| compound | symmetry | case | theory | remark | result |
|---|---|---|---|---|---|
| (100) SnIn$_{2}$O surface | Fd$\bar{3}$m, cubic | - | ML-RPBE | - | nitrogen adsorption energy calculated with the RPBE functional 1.20 eV |
| silicon–Zn$_{x}$Mg$_{1-x}$S (x = 0.0625) heterointerface on Ge(110) | - | - | ML-HSE06 + SOC | this method failed a lab check | ΔE$_{c}$ (Zn$_{0.0625}$Mg$_{0.9375}$S relative to Si) 0.62 eV |
| Al$_{2}$O$_{3}$F | Cmcm, orthorhombic | temperature: 300 K | ML-r2SCAN+U | - | isotopically pure lattice thermal conductivity 21.0 W/mK |
| FePtZn2 | P4/mmm | - | ML-r2SCAN | - | shear modulus 60 GPa |
| V3Cr4Bi6O19 | P21/c | - | ML-r2SCAN+U | - | formation energy -1.97 eV per atom |
| Sr$_{3}$Al$_{3}$GePd$_{2}$ | Pbca, orthorhombic | - | ML-r2SCAN, quasi-harmonic to first order | - | r²SCAN orientation-averaged coefficient of linear thermal expansion at 300 K 15.1 ppm/K |
| Nb5B6 | Cmmm | - | ML-r2SCAN | - | mean linear CTE at 300 K 5.1 ppm/K |
| MgY$_{3}$ | P6$_{3}$/mmc, hexagonal | - | ML-r2SCAN | - | plasma frequency 2.16 eV |